Machine-learning estimates, not calculations

| compound | space group | system | theory | result |
|---|---|---|---|---|
| wurtzite GaN | P63mc | S on N's site next to Y on Ga's site | ML-HSE06 | binding energy of the neutral pair -0.15 eV |
| Al2O3 | C2/m | Fe interstitial [+2], θ-phase | estimated r2SCAN | energy barrier for diffusion (excluding formation) 0.69 eV |
| 4H-silicon carbide | No. 186 | complex formed by a vanadium interstitial and Zn substituting for Si | ML-HSE06 | binding energy (positive if they attract) (Zn_Si(-1) + vanadium_i(+2) → Zn_Si–vanadium_i(+1)) 3.07 eV |
| MgO | - | Na interstitial [+1], rock-salt | ML-estimated r2SCAN | migration barrier 1.12 eV |